Task: estimate the ML-DFT-r2SCAN result for ZrPdCuSi₂ (I4̄m2).
Answer: C33 268 GPa

Q: What does ML-DFT-r2SCAN give for Ag₂CdZrTe₂S₂ (C2)?
A: The C33 is 55 GPa.

Task: estimate the ML-DFT-r2SCAN result for Ti₄MoGa₃ (I4/mcm).
Answer: C33 249 GPa

Q: What does ML-DFT-r2SCAN give for LaSr₂Co₆ (P6/mmm)?
A: The C33 is 101 GPa.

Q: What does ML-DFT-r2SCAN give for ZrTiPd₄Ga₂ (P4/mmm)?
A: The C33 is 190 GPa.

Task: estimate the ML-DFT-r2SCAN result for Sm₃Ge₂O₈Cl (Pnma).
Answer: C33 187 GPa

Task: estimate the ML-DFT-r2SCAN result for Fe₂CoGa₃ (Cmmm).
Answer: C33 217 GPa

Task: estimate the ML-DFT-r2SCAN result for GaBiO2(CCl2) (P3m1).
Answer: C33 25 GPa